Machine-learning estimates, not calculations

| crystal | method | remark | work of separation [J/m²] |
|---|---|---|---|
| NbSe₃ (101̄) [P2₁/m] on SrBr₂ (110) [P4/n] | surrogate r2SCAN+rVV10 | this method failed a lab check: work of separation | 0.2 |